ML-r²SCAN+rVV10 gives amorphous Si0.84Al0.16OxNy (N/(N+O) = 0.72) (remark: a learned potential made the glass) a modulus of elasticity of 211 GPa.

ML-r²SCAN+rVV10 gives amorphous La45Si36Ti19 oxide (remark: a learned potential made the glass) a modulus of elasticity of 81 GPa.